Surrogate-model predictions (not calculations)

MgTb2W [P4/mmm] by ML-r2SCAN meta-GGA → reflectance at the local minimum of the reflection spectrum 48.9 %
Rh4Fe5Ti6Sc6N2 [Pmmm] by ML-r2SCAN meta-GGA → d ln M/d ln V 2.41
Cu3RhSn2 [C2/m] by ML-r2SCAN meta-GGA → reflectance at the local minimum of the reflection spectrum 49.0 %
Tm6GeS5 [Imma] by ML-r2SCAN meta-GGA → L* 52.7